Machine-learning estimates, not calculations

crystal, symmetry, system, functional, remark, result
beta-Ga2O3, C2/m, vacancy of Ga next to interstitial Co, ML-predicted HSE06, shallow levels aren't counted, (0/-1) level's depth below the conduction band minimum 2.2 eV
ZnO, -, beryllium-niobium pair (Be_Zn–Nb_Zn), ML-estimated HSE06, -, "pair binding energy ((Be_Zn–Nb_Zn)^{+2} formed from Be_Zn^{0} + Nb_Zn^{+2}, isolated defects minus complex) 0.19 eV"
C, Fd-3m, Al on C's site next to interstitial F, ML-HSE06, -, "pair binding energy (neutral pair from neutral constituents, isolated defects minus complex) 3.03 eV"
bixbyite In2O3, -, "Cd_i migration, +2 charge state", estimated r²SCAN, -, migration barrier 1.08 eV
monoclinic ZrO2, -, phosphorus-strontium pair (P_Zr–Sr_Zr), ML-estimated HSE06, -, "pair binding energy ((P_Zr–Sr_Zr)^{-1} formed from P_Zr^{+1} + Sr_Zr^{-2}, isolated defects minus complex) 1.19 eV"
cubic Sc2O3, -, hafnium-titanium pair (Hf_Sc–Ti_Sc), ML-HSE06, -, "pair binding energy ((Hf_Sc–Ti_Sc)^{+2} formed from Hf_Sc^{+1} + Ti_Sc^{+1}, isolated defects minus complex) -0.15 eV"
zircon-type HfSiO4, -, "Y_i migration, +3 charge state", ML-HSE06, -, migration barrier 1.08 eV
GaN, -, "nitrogen-vacancy-assisted migration of nitrogen-site chlorine, +1 charge state", ML-estimated r²SCAN, -, migration barrier 4.41 eV